Au in Fm-3m, isolated Ti solute atom by ML-r²SCAN → enthalpy of dissolution of the solute from its elemental form -1.16 eV
amorphous Ta62Al18Si15Fe5 oxide by ML-r2SCAN+rVV10 (remark: a learned potential made the glass) → ΔEf -3.01 eV per atom